Estimates, from a fitted model

Columns: ML-estimated longitudinal sound velocity [km/s]; ML-estimated atomic volume [Å³]; ML-estimated Debye temperature [K]; ML-estimated bulk modulus B [GPa]
Ba0.96K0.04Cd2As2 is 3.72 27.1 228 48.6
La0.784Zr0.336C0.98Sb0.9 is 4.41 22.1 266 80
Mg2Si0.49Sn0.375Ge0.125Bi0.01 is 6.1 23.1 443 49.4
SrMo2As1.56P0.44 is 4.58 20.2 276 77
DySe is 4.05 23.2 217 84
CaGa4Pt2 is 4.06 17.61 265 110
NbIn2 (space group P63/mmc) is 4.50 21.0 266 97
ZrCoMo is 5.3 16.01 316 176
Mn0.56Cd0.44O is 5.6 11.87 409 145
Eu2Sb2Sn (space group P6_3/mmc, #194) is 3.21 32.2 187 39.1
La2S is 3.98 28.8 224 59
NbGaPd3 is 4.99 15.06 264 181
TaAs2Se (space group C2/m, #12) is 4.53 19.06 309 108
K10Sm3Cl19 is 3.46 31.7 194 16.5